Approximate values from a learned model for known or invented materials

When a HoMg(110)/cubic CdSe(110) junction is calculated with ML-r2SCAN+rVV10 (remark: this method failed a lab check), the work of separation per unit area is 1.8 J m⁻².
When AlAs0.5625P0.4375/Al0.3125Ga0.6875As on GaAs(110) is calculated with ML-HSE06 with spin–orbit coupling (remark: this method failed a lab check), the E_c(Al0.3125Ga0.6875As) - E_c(AlAs0.5625P0.4375) is 0.3 eV.
When the (01-11) Hg3Sb2 surface in #164 is calculated with ML-r2SCAN+rVV10, the surface energy σ is 0.4 J m⁻².
We ran ML-r2SCAN+rVV10 on a-Si37As16Te12Se35 (remark: a learned potential made the glass) and found that its mass density (ρ) is 3.7 g/cc.
When Cu3Au(111) on brookite-structured TiO2(110) is calculated with ML-r2SCAN+rVV10 (remark: this method failed a lab check), the interface separation energy is 0.8 J m⁻².
When amorphous Ge21Sb9Ga12Te58 is calculated with an ML model of a learned potential, the mass density (ρ) is 5.5 g/cc.
When Cs3F8Nb4O8Rb in #40 is calculated with ML-r²SCAN, the optical dielectric constant is 3.2.
When a MoSe2(0001)/TaN(10-11) (P-6m2) junction is calculated with ML-r2SCAN+rVV10 (remark: this method failed a lab check), the work of separation per unit area is 1.8 J m⁻².
When the interface of In0.9375Ga0.0625As0.3125P0.6875 with In0.875Al0.125As0.1875P0.8125, pseudomorphic on InP(001) is calculated with ML-HSE06 with spin–orbit coupling (remark: this method failed a lab check), the E_v(In0.9375Ga0.0625As0.3125P0.6875) - E_v(In0.875Al0.125As0.1875P0.8125) is 0.1 eV.
When a dilute Au solute in scandium (Sc) in #194 is calculated with ML-r²SCAN, the solution energy relative to the elemental solute is -1.3 eV.
When gadolinium(III) hydride (GdH3) in #12 is calculated with ML-r²SCAN, the enthalpy of formation is -0.6 eV atom⁻¹.
When the (311) surface of Mn7Fe in Fm-3m is calculated with ML-r²SCAN, the surface energy σ is 1.9 J m⁻².
When C4CuK2O4 in #70 is calculated with ML-r²SCAN, the effective mass (holes) is 6 mₑ.
We ran ML-r2SCAN, without spin-orbit coupling, over all directions on Si12P4H6C8O3 in #166 and found that its m_e* is 0.9 mₑ.
We ran ML-r2SCAN+rVV10 on a SnS2(0001)/TaC(100) junction (remark: this method failed a lab check) and found that its work of separation per unit area is 0.9 J m⁻².
When the (132) surface of UTa3V6Mo2 in Cmm2 is calculated with ML-r²SCAN, the vacuum work function is 4.1 eV.
When Ni incorporated on the W sublattice (Ni_W) in O8P2W in #12 is calculated with ML-HSE (remark: further charges may be stable), the (0/+) defect level above the top of the valence band is 0.6 eV.
When the interface of In0.75Ga0.25As0.4375P0.5625 with Ga0.1875In0.8125P, pseudomorphic on GaSb(001) is calculated with ML-HSE06 with spin–orbit coupling (remark: this method failed a lab check), the E_v(In0.75Ga0.25As0.4375P0.5625) - E_v(In0.8125Ga0.1875P) is 0.1 eV.
We ran ML-r2SCAN+U+rVV10 on CaCrO7P2 in #14 and found that its predicted bandgap is 2.5 eV.
We ran ML-r2SCAN+rVV10 on the (01-14) O2SZn3 surface in #156 and found that its surface energy σ is 0.9 J m⁻².
When Se at an interstitial site (Se_i) in AsB2P in #33 is calculated with an ML model of the study of a defect (r2SCAN+rVV10, against HSE06's band edges) (remark: further charges may be stable), the mid-gap defect formation energy in the most favourable chemical-potential limit is 6.7 eV.
When a-Ge22As21Te5Se52 is calculated with ML-r2SCAN+rVV10 (remark: a learned potential made the glass), the E is 18 GPa.
We ran ML-r2SCAN with HSE06 band edges on Al on Mg's site in MgZn2S3 in Imm2 (remark: further charges may be stable) and found that its (0/+) defect level above the top of the valence band is 3.6 eV.
We ran ML-HSE06 with spin–orbit coupling on AlSb/In0.375Al0.625Sb on GaSb(110) (remark: this method failed a lab check) and found that its E_c(In0.375Al0.625Sb) - E_c(AlSb) is -0.1 eV.